Bi8Sn2Ce3Li9Cs2(0001) (P-3m1, no. 164) by ML-DFT (r2SCAN) => surface energy per unit area 0.21 J/m²
amorphous Ge18As6Sb8Se68 by ML-r2SCAN+rVV10 (remark: a learned potential made the glass) => energy of formation from the elements -0.15 eV atom⁻¹